glassy Ge$_{0.17}$Sb$_{0.09}$Se$_{0.74}$ / ML-r2SCAN+D3 (remark: a learned potential made the glass) / predicted gap without tail states: 1.6 eV
glassy Si$_{0.81}$Mg$_{0.19}$O$_{1.81}$ / ML-HSE06 (remark: a learned potential made the glass) / predicted gap with tail states: 5.7 eV
glassy Ge$_{0.57}$Te$_{0.31}$Se$_{0.12}$ / ML-HSE06 (remark: a learned potential made the glass) / predicted gap without tail states: 1.3 eV
glassy Si$_{0.47}$Ta$_{0.2}$Mg$_{0.2}$Ti$_{0.13}$O$_{1.9}$ / ML-HSE06 (remark: a learned potential made the glass) / predicted gap with tail states: 4.6 eV
glassy Ge$_{0.43}$Sb$_{0.57}$ / ML-HSE06 (remark: a learned potential made the glass) / predicted gap without tail states: 1.3 eV
glassy Si$_{0.44}$Y$_{0.33}$La$_{0.23}$O$_{1.72}$ / ML-r²SCAN (remark: a learned potential made the glass) / predicted gap with tail states: 4.5 eV
glassy Si$_{0.11}$Sb$_{0.28}$Te$_{0.13}$S$_{0.48}$ / ML-r2SCAN+D3 (remark: a learned potential made the glass) / predicted gap without tail states: 1.7 eV
glassy Ga$_{0.13}$Si$_{0.87}$ / ML-r2SCAN+D3 (remark: a learned potential made the glass) / predicted gap without tail states: 1.7 eV
amorphous Al49Sc40Mg11 oxide / ML-HSE06 (remark: a learned potential made the glass) / predicted gap with tail states: 5.2 eV
glassy SiAlTiO$_{x}$N$_{y}$ (Si:Al:Ti = 81:12:7, O:N = 67:33) / ML-HSE06 (remark: a learned potential made the glass) / predicted gap with tail states: 3.3 eV
amorphous Sb22Ge5Si3Se70 / ML-HSE06 (remark: a learned potential made the glass) / predicted gap without tail states: 1.8 eV
glassy SiTaYO$_{x}$N$_{y}$ (Si:Ta:Y = 57:23:20, O:N = 88:12) / ML-HSE06 (remark: a learned potential made the glass) / predicted gap with tail states: 4.3 eV
glassy Ge$_{0.24}$As$_{0.27}$Te$_{0.09}$Se$_{0.4}$ / ML-r2SCAN+D3 (remark: a learned potential made the glass) / predicted gap without tail states: 1.4 eV
amorphous Ru36Si33La22Al9 oxide / ML-HSE06 (remark: a learned potential made the glass) / predicted gap with tail states: 4.1 eV
glassy Si$_{0.65}$Sr$_{0.31}$Y$_{0.04}$O$_{1.67}$ / ML-HSE06 (remark: a learned potential made the glass) / predicted gap with tail states: 5.5 eV
amorphous Ga15Ge25Si7S53 / ML-HSE06 (remark: a learned potential made the glass) / predicted gap without tail states: 2.4 eV
amorphous Si69Ti31 oxynitride with 20% N / ML-r²SCAN (remark: a learned potential made the glass) / predicted gap with tail states: 2.2 eV
glassy Ga$_{0.21}$Ge$_{0.19}$Te$_{0.24}$S$_{0.36}$ / ML-r2SCAN+D3 (remark: a learned potential made the glass) / predicted gap without tail states: 1.5 eV
amorphous Ga84Mg16 oxide / ML-r²SCAN (remark: a learned potential made the glass) / predicted gap with tail states: 3.2 eV
amorphous Si43Mg23Ta20Y14 oxynitride with 20% N / ML-HSE06 (remark: a learned potential made the glass) / predicted gap with tail states: 4.1 eV
amorphous Ge18Si8Te63Se11 / ML-HSE06 (remark: a learned potential made the glass) / predicted gap without tail states: 1.4 eV
glassy Al$_{0.55}$Si$_{0.23}$La$_{0.22}$O$_{1.615}$ / ML-HSE06 (remark: a learned potential made the glass) / predicted gap with tail states: 5.5 eV
amorphous Si15Ge6Te79 / ML-HSE06 (remark: a learned potential made the glass) / predicted gap without tail states: 1.4 eV
glassy GaMgTiO$_{x}$N$_{y}$ (Ga:Mg:Ti = 92:6:2, O:N = 86:14) / ML-HSE06 (remark: a learned potential made the glass) / predicted gap with tail states: 3.5 eV
glassy Ta$_{0.45}$Si$_{0.3}$Ti$_{0.25}$O$_{2.225}$ / ML-r²SCAN (remark: a learned potential made the glass) / predicted gap with tail states: 3.3 eV
glassy Ge$_{0.62}$Sb$_{0.13}$S$_{0.25}$ / ML-r2SCAN+D3 (remark: a learned potential made the glass) / predicted gap without tail states: 1.2 eV
glassy Si$_{0.86}$Mg$_{0.14}$O$_{1.86}$ / ML-HSE06 (remark: a learned potential made the glass) / predicted gap with tail states: 5.8 eV
glassy AlLaSiO$_{x}$N$_{y}$ (Al:La:Si = 38:32:30, O:N = 75:25) / ML-HSE06 (remark: a learned potential made the glass) / predicted gap with tail states: 4.2 eV
glassy La$_{0.66}$Si$_{0.34}$O$_{1.67}$ / ML-r²SCAN (remark: a learned potential made the glass) / predicted gap with tail states: 4.3 eV
glassy Mg$_{0.52}$Al$_{0.4}$Ta$_{0.08}$O$_{1.32}$ / ML-r²SCAN (remark: a learned potential made the glass) / predicted gap with tail states: 3.9 eV
glassy Sr$_{0.62}$Si$_{0.28}$Sc$_{0.1}$O$_{1.33}$ / ML-r²SCAN (remark: a learned potential made the glass) / predicted gap with tail states: 3.8 eV
amorphous Ti59La28Si13 oxide / ML-HSE06 (remark: a learned potential made the glass) / predicted gap with tail states: 4.4 eV